Crystal & Symmetry & Method & Isotope-pure κph at T = 300 K, averaged over directions (BTE, r2SCAN) [W m-1 K-1] \\
\hline
SrCa2GeS4 & P31 & ML-DFT-r2SCAN & 1.83 \\